Machine-learning estimates (not first-principles results)

* Sr3MnO6 (R-3), O migration by the vacancy mechanism, charge: -2, path: the easiest: ML-r²SCAN on a learned potential's paths activation barrier for hopping 0.9 eV
* Mn2Rb14O9 (P-3), rubidium vacancy diffusion, ion charge: 1, path: the easiest: ML-r²SCAN+U on a learned potential's paths activation barrier for hopping 0.5 eV
* Ir2RuO7 (C2221), oxygen vacancy diffusion, path: the easiest: ML-r²SCAN on a learned potential's paths activation barrier for hopping 1.8 eV
* PtPd2Rh2La (P4/mmm), platinum vacancy diffusion, path: the easiest: ML-r²SCAN on a learned potential's paths activation barrier for hopping 1.9 eV
* SiB12C2 (Cm), carbon vacancy diffusion, path: the easiest: ML-r²SCAN+rVV10 on a learned potential's paths activation barrier for hopping 2.6 eV
* Sr2MnO4 (I41/acd), Sr migration by the interstitial mechanism, charge: 2, path: the easiest: ML-HSE06 on a learned potential's paths activation barrier for hopping 0.9 eV
* ordered In0.25Al0.75N (Cm), indium vacancy diffusion, ion charge: 3, path: the easiest: ML-HSE06 on a learned potential's paths activation barrier for hopping 1.2 eV
* Fe6Ta5Sb3C2 (Pnnm), tantalum vacancy diffusion, path: the easiest: ML-r²SCAN on a learned potential's paths activation barrier for hopping 2.9 eV
* TiCu2O4 (I41/amd), copper vacancy diffusion, ion charge: 2, path: the easiest: ML-r²SCAN on a learned potential's paths activation barrier for hopping 1.0 eV
* Nb3LiO8 (C2/c), lithium vacancy diffusion, ion charge: 1, path: the easiest: ML-r²SCAN on a learned potential's paths activation barrier for hopping 1.1 eV
* Pb2Ti2C (R-3m), interstitial titanium diffusion, path: the easiest: ML-r²SCAN on a learned potential's paths activation barrier for hopping 1.0 eV
* V2Pt2O7 (C2/m), platinum vacancy diffusion, ion charge: 2, path: the easiest: ML-HSE06 on a learned potential's paths activation barrier for hopping 1.4 eV
* Rb2Bi2Se3O9F2 (Cm), fluorine vacancy diffusion, ion charge: -1, path: the easiest: ML-r²SCAN on a learned potential's paths activation barrier for hopping 0.5 eV
* Zn4RuO6 (R-3c), Zn migration by the vacancy mechanism, path: the easiest: ML-r²SCAN on a learned potential's paths activation barrier for hopping 0.7 eV
* Hf2C (R-3m), Hf migration by the vacancy mechanism, path: the easiest: ML-r²SCAN+rVV10 on a learned potential's paths activation barrier for hopping 2.6 eV
* GaP (F-43m), interstitial gallium diffusion, ion charge: 3, path: the easiest: ML-r²SCAN on a learned potential's paths activation barrier for hopping 0.9 eV